Rough figures, taken from calculations and perturbed at random.

The value we adopt for the approximate HSE valence band step from InP to In0.5Ga0.5As of the interface of In0.5Ga0.5As grown on (001) InP is about 0.54 eV.
Within approximate r2SCAN+rVV10 with HSE06 band edges, the p-type SBH for Fm-3m Pd(100) on Im-3 IrAs3(100) (remark: this method failed a lab check: a barrier's change between two metals on one substrate) comes to -0.1 eV.
In the approximate r²SCAN description of Cu migration by the vacancy mechanism in Pt (Fm-3m, fcc, on Pt's site, paired with a vacancy of Pt), the impurity-vacancy binding energy (positive for attraction) is about -0.07 eV.
Within approximate r²SCAN, the segregation energy at the most favourable site for Cd solute in hcp Co at 400 K comes to -0.56 eV.
The (2+/+) double donor level above the valence band that approximate r²SCAN assigns to the silicon–carbon complex (Si_Ga–C_Ga) in gallium nitride is 2.41 eV.
[approximate HSE] The metastable (-/2-) double acceptor level above the valence band for the titanium–strontium complex (Ti_Hf–Sr_Hf) in hafnium oxide (Pca21) is about 1.32 eV.
Question: For the fluorine–lanthanum complex (F_i–La_Ca) in fluorite calcium fluoride, what is the complex binding energy (neutral defects, energy cost of separating the pair) in approximate HSE? Answer: 7.9 eV.
At the approximate r2SCAN+rVV10 level, the work of separation without relaxation for the 1L-Bi2Te3/TiTe2 interface is 0.47 J m-2.
In approximate r2SCAN+rVV10 with HSE06 band edges, the n-type SBH associated with cubic ScAl3(100) deposited on orthorhombic CaCl2(010) (remark: this method failed a lab check: a barrier's change between two metals on one substrate) is about 1.5 eV.
The approximate r2SCAN+rVV10 functional places the work of separation without relaxation for the 1L-ZrS2/W(100) interface (remark: the sheet didn't stay whole) at 2.6 J m-2.
Q: What is the approximate HSE complex binding energy (neutral defects, energy cost of separating the pair) for the scandium–lanthanum complex (Sc_Hf–La_Hf) in ordered Hf0.5Zr0.5O2 (Pc, an ordered alloy) (remark: the host may rearrange around La_Hf–Sc_Hf(0))? A: 1.1 eV.
Question: For monoclinic Ta2Se3(10-1) deposited on orthorhombic Cd2GeAs4(001) (remark: this method failed a lab check: a barrier's change between two metals on one substrate), what is the n-type SBH in approximate r2SCAN+rVV10 with HSE06 band edges? Answer: 0.7 eV.
At the approximate r2SCAN+rVV10 with HSE06 band edges level, the valence band step from MgSe to Sr2Ge for a film of orthorhombic Sr2Ge(001) on cubic MgSe(100) is 2.47 eV.
Within the approximate PBE0 approximation, the complex binding energy (Ga_Al[0] + V_Al[+] -> (Ga_Al-V_Al)[+], energy cost of separating the pair) for the vacancy–gallium complex (V_Al–Ga_Al) in corundum (alumina) (remark: Ga_Al–v_Al(+1) can rearrange into a lower defect; Ga_Al–v_Al can rearrange into a lower defect; the host may rearrange around v_Al(+1); v_Al can rearrange into a lower defect) takes the value -0.35 eV.
For the silicon–nitrogen complex (Si_C–N_C) in diamond (carbon), the complex binding energy (neutral defects, energy cost of separating the pair) at the approximate HSE level of theory is 1.00 eV.
Here the highest TS energy among impurity hops for titanium-vacancy-assisted migration of titanium-site zinc in C54 titanium disilicide is given by approximate r²SCAN as about 2.18 eV.
